A fitted model's guesses for materials that may not exist (not simulated directly).

NaTaO₃–LaScO₃ heterointerface, strained to BaSn₀.₂₅Ti₀.₇₅O₃ (001) by an ML model of a dielectric-dependent hybrid with spin–orbit coupling (remark: this method failed a lab check) → ΔEv (NaTaO₃ relative to LaScO₃) -0.03 eV
β-Al0.5In0.25Ga1.25O3/β-Al1.5In0.25Ga0.25O3 on β-Al1.25In0.25Ga0.5O3(−201) by an ML model of a dielectric-dependent hybrid with spin–orbit coupling (remark: this method failed a lab check) → ΔEv (β-Al₀.₅In₀.₂₅Ga₁.₂₅O₃ relative to β-Al₁.₅In₀.₂₅Ga₀.₂₅O₃) 0.35 eV
β-Al₁.₂₅In₀.₅Ga₀.₂₅O₃–β-Al₀.₇₅In₀.₅Ga₀.₇₅O₃ heterointerface, strained to β-Al₀.₅In₀.₅GaO₃ (001) by an ML model of a dielectric-dependent hybrid with spin–orbit coupling (remark: this method failed a lab check) → ΔEv (β-Al₁.₂₅In₀.₅Ga₀.₂₅O₃ relative to β-Al₀.₇₅In₀.₅Ga₀.₇₅O₃) -0.20 eV
NaSbO₃–SrSnO₃ heterointerface, strained to SrTiO₃ (001) by an ML model of a dielectric-dependent hybrid with spin–orbit coupling (remark: this method failed a lab check) → ΔEv (NaSbO₃ relative to SrSnO₃) -0.14 eV
CaHfO₃–CaSnO₃ heterointerface, strained to NdScO₃ (001) by an ML model of a dielectric-dependent hybrid with spin–orbit coupling (remark: this method failed a lab check) → ΔEv (CaHfO₃ relative to CaSnO₃) 0.33 eV
La₀.₅Y₀.₅ScO₃–LaSc₀.₇₅Y₀.₂₅O₃ heterointerface, strained to NaNbO₃ (001) by an ML model of a dielectric-dependent hybrid with spin–orbit coupling (remark: this method failed a lab check) → ΔEv (La₀.₅Y₀.₅ScO₃ relative to LaSc₀.₇₅Y₀.₂₅O₃) -0.05 eV
β-Al₁.₂₅In₀.₅Ga₀.₂₅O₃–β-Al₁.₅Ga₀.₅O₃ heterointerface, strained to β-Al₀.₂₅Ga₁.₇₅O₃ (2̄01) by an ML model of a dielectric-dependent hybrid with spin–orbit coupling (remark: this method failed a lab check) → ΔEv (β-Al₁.₂₅In₀.₅Ga₀.₂₅O₃ relative to β-Al₁.₅Ga₀.₅O₃) 0.52 eV
CaSnO₃–Sr₀.₅Ca₀.₅Zr₀.₅Hf₀.₅O₃ heterointerface, strained to LaScO₃ (001) by an ML model of a dielectric-dependent hybrid with spin–orbit coupling (remark: this method failed a lab check) → ΔEv (CaSnO₃ relative to Sr₀.₅Ca₀.₅Zr₀.₅Hf₀.₅O₃) -0.18 eV
Sr₀.₅Ca₀.₅HfO₃–KNbO₃ heterointerface, strained to La₀.₅Bi₀.₅Al₀.₅Sc₀.₅O₃ (001) by an ML model of a dielectric-dependent hybrid with spin–orbit coupling (remark: this method failed a lab check) → ΔEv (Sr₀.₅Ca₀.₅HfO₃ relative to KNbO₃) -0.25 eV
Ba₀.₅Pb₀.₅TiO₃–NaSbO₃ heterointerface, strained to KTa₀.₅Nb₀.₅O₃ (001) by an ML model of a dielectric-dependent hybrid with spin–orbit coupling (remark: this method failed a lab check) → ΔEv (Ba₀.₅Pb₀.₅TiO₃ relative to NaSbO₃) 1.47 eV
Ba₀.₅Pb₀.₅HfO₃–LaScO₃ heterointerface, strained to KNbO₃ (001) by an ML model of a dielectric-dependent hybrid with spin–orbit coupling (remark: this method failed a lab check) → ΔEv (Ba₀.₅Pb₀.₅HfO₃ relative to LaScO₃) 0.47 eV
Sr0.5Ca0.5TiO3/KTaO3 on KSb0.25Nb0.75O3(001) by an ML model of a dielectric-dependent hybrid with spin–orbit coupling (remark: this method failed a lab check) → ΔEv (Sr₀.₅Ca₀.₅TiO₃ relative to KTaO₃) 0.35 eV
β-Al₀.₇₅In₀.₂₅GaO₃–β-Al₀.₇₅Ga₁.₂₅O₃ heterointerface, strained to β-In₀.₂₅Ga₁.₇₅O₃ (010) by an ML model of a dielectric-dependent hybrid with spin–orbit coupling (remark: this method failed a lab check) → ΔEv (β-Al₀.₇₅In₀.₂₅GaO₃ relative to β-Al₀.₇₅Ga₁.₂₅O₃) -0.02 eV
β-AlGaO3/β-AlIn0.25Ga0.75O3 on β-Al0.75In0.25GaO3(001) by an ML model of a dielectric-dependent hybrid with spin–orbit coupling (remark: this method failed a lab check) → ΔEv (β-AlGaO₃ relative to β-AlIn₀.₂₅Ga₀.₇₅O₃) 0.03 eV
PbHfO₃–BaSn₀.₅Ge₀.₅O₃ heterointerface, strained to PrScO₃ (001) by an ML model of a dielectric-dependent hybrid with spin–orbit coupling (remark: this method failed a lab check) → ΔEv (PbHfO₃ relative to BaSn₀.₅Ge₀.₅O₃) 0.98 eV
β-Al1.25Ga0.75O3/β-Al0.5Ga1.5O3 on β-AlIn0.25Ga0.75O3(−201) by an ML model of a dielectric-dependent hybrid with spin–orbit coupling (remark: this method failed a lab check) → ΔEv (β-Al₁.₂₅Ga₀.₇₅O₃ relative to β-Al₀.₅Ga₁.₅O₃) -0.25 eV
SrZr₀.₂₅Hf₀.₇₅O₃–RbSbO₃ heterointerface, strained to LaAlO₃ (001) by an ML model of a dielectric-dependent hybrid with spin–orbit coupling (remark: this method failed a lab check) → ΔEv (SrZr₀.₂₅Hf₀.₇₅O₃ relative to RbSbO₃) 0.18 eV
LaScO3/LaGa0.75Sc0.25O3 on BiAl0.25Sc0.75O3(001) by an ML model of a dielectric-dependent hybrid with spin–orbit coupling (remark: this method failed a lab check) → ΔEv (LaScO₃ relative to LaGa₀.₇₅Sc₀.₂₅O₃) 0.06 eV
PbSn0.75Ti0.25O3/NaTaO3 on SrHf0.5Ge0.5O3(001) by an ML model of a dielectric-dependent hybrid with spin–orbit coupling (remark: this method failed a lab check) → ΔEv (PbSn₀.₇₅Ti₀.₂₅O₃ relative to NaTaO₃) 0.83 eV
LaAl₀.₅Sc₀.₅O₃–K₀.₅Ag₀.₅SbO₃ heterointerface, strained to NaTa₀.₅Nb₀.₅O₃ (001) by an ML model of a dielectric-dependent hybrid with spin–orbit coupling (remark: this method failed a lab check) → ΔEv (LaAl₀.₅Sc₀.₅O₃ relative to K₀.₅Ag₀.₅SbO₃) -0.53 eV
CaSnO₃–KNb₀.₅Sb₀.₅O₃ heterointerface, strained to BiAl₀.₂₅Sc₀.₇₅O₃ (001) by an ML model of a dielectric-dependent hybrid with spin–orbit coupling (remark: this method failed a lab check) → ΔEv (CaSnO₃ relative to KNb₀.₅Sb₀.₅O₃) -0.33 eV
SrSn₀.₅Ti₀.₅O₃–SrZr₀.₇₅Ti₀.₂₅O₃ heterointerface, strained to PrScO₃ (001) by an ML model of a dielectric-dependent hybrid with spin–orbit coupling (remark: this method failed a lab check) → ΔEv (SrSn₀.₅Ti₀.₅O₃ relative to SrZr₀.₇₅Ti₀.₂₅O₃) 0.03 eV
La₀.₅Y₀.₅ScO₃–LaAl₀.₅Sc₀.₅O₃ heterointerface, strained to Ca₀.₅Pb₀.₅Zr₀.₅Ge₀.₅O₃ (001) by an ML model of a dielectric-dependent hybrid with spin–orbit coupling (remark: this method failed a lab check) → ΔEv (La₀.₅Y₀.₅ScO₃ relative to LaAl₀.₅Sc₀.₅O₃) 0.05 eV
BiGaO₃–KNb₀.₅Sb₀.₅O₃ heterointerface, strained to SrTiO₃ (001) by an ML model of a dielectric-dependent hybrid with spin–orbit coupling (remark: this method failed a lab check) → ΔEv (BiGaO₃ relative to KNb₀.₅Sb₀.₅O₃) 1.28 eV